Surrogate-model predictions

{"compound": "hexagonal gallium mononitride", "system": "(Si_Ga–Sb_Ga) defect complex", "method": "surrogate HSE06", "association energy for (Sb_Ga–Si_Ga) (q = +2) formed from Sb_Ga (q = +2) + Si_Ga (q = +1) + e⁻ (> 0 is attractive) [eV]": -0.56}
{"compound": "α-aluminum(III) oxide", "system": "(Fe_Al–C_Al) defect complex", "method": "surrogate HSE06", "association energy for (C_Al–Fe_Al) (q = -2) formed from C_Al (q = -1) + Fe_Al (q = -1) (> 0 is attractive) [eV]": 0.97}
{"compound": "2H-moly disulfide", "system": "(Coᵢ–P_Mo) defect complex", "method": "ML-estimated HSE06", "association energy for (P_Mo–Coᵢ) (q = 0) formed from P_Mo (q = -1) + Coᵢ (q = +1) (> 0 is attractive) [eV]": 0.76}
{"compound": "β-Ga2O3", "space_group": "C2/m", "system": "vacancy of Ga next to interstitial Mn", "method": "ML-predicted HSE06", "association energy for (V_Ga–Mnᵢ) (q = -1) formed from V_Ga (q = -3) + Mnᵢ (q = +2) (> 0 is attractive) [eV]": 4.22}